Estimated by a model fitted to DFT

Q: What does ML-estimated r2SCAN+rVV10 give for a PdTe(10-10)/Ag(100) stack?
A: The work of separation per unit area is 1.5 J/m2.

Task: estimate the ML-estimated r2SCAN+rVV10 result for a Pt2Si(101)/KLuS2(0001) stack (remark: this method failed a lab check: work of separation).
Answer: work of separation per unit area 0.6 J/m2

Task: estimate the ML-estimated r2SCAN+rVV10 result for the Cu(111)/SnO2-terminated BaSnO3(001) interface (remark: this method failed a lab check: a work of adhesion's change between two substrates).
Answer: interface separation energy 1.5 J/m2

Task: estimate the ML-estimated r2SCAN+rVV10 result for Cmcm TiSi2(021) on Immm Na2PtO2(011) (remark: this method failed a lab check: work of separation).
Answer: work of separation per unit area 0.7 J/m2

Q: What does ML-estimated r2SCAN+rVV10 give for a Ta4AlC3(0001)/Ta2AlC(0001) stack?
A: The work of separation per unit area is 6.6 J/m2.

Q: What does ML-estimated r2SCAN+rVV10 give for an YGe(111)/hexagonal MoTe2(0001) stack (remark: this method failed a lab check: work of separation)?
A: The work of separation per unit area is 0.6 J/m2.

Task: estimate the ML-estimated r2SCAN+rVV10 result for a Na3As(0001)/hexagonal CdSe(0001)A stack.
Answer: work of separation per unit area 0.8 J/m2

Task: estimate the ML-estimated r2SCAN+rVV10 result for Pnma NiSi(001) on Fm-3m CeO2(111) (remark: this method failed a lab check: work of separation).
Answer: work of separation per unit area 2.1 J/m2

Q: What does ML-estimated r2SCAN+rVV10 give for P63/mmc Pt2Si3(0001) on P21/m HfSe3(10-1) (remark: this method failed a lab check: work of separation)?
A: The work of separation per unit area is 1.4 J/m2.

Task: estimate the ML-estimated r2SCAN+rVV10 result for a BaCl2(100)/LiI(100) stack.
Answer: work of separation per unit area 0.3 J/m2

Task: estimate the ML-estimated r2SCAN+rVV10 result for a CaCN2(11-20)/CsAgO(110) stack.
Answer: work of separation per unit area 0.7 J/m2

Q: What does ML-estimated r2SCAN+rVV10 give for a PdGa(100)/YSb(100) stack?
A: The work of separation per unit area is 1.4 J/m2.

Task: estimate the ML-estimated r2SCAN+rVV10 result for Im-3m Mo(110) on P63/mmc Dy(10-11).
Answer: work of separation per unit area 3.4 J/m2

Q: What does ML-estimated r2SCAN+rVV10 give for the Li(110)/Mo-terminated Mo3Si(110) interface (remark: this method has passed no lab check, and failed one on pairs that react)?
A: The interface separation energy is 2.4 J/m2.

Q: What does ML-estimated r2SCAN+rVV10 give for a Ba2ZrO4(001)/AlGaAs2(100) [zincblende (110)] stack?
A: The work of separation per unit area is 0.8 J/m2.

Task: estimate the ML-estimated r2SCAN+rVV10 result for P63/mmc Be(0001) on Im-3m Ta(110).
Answer: work of separation per unit area 4.4 J/m2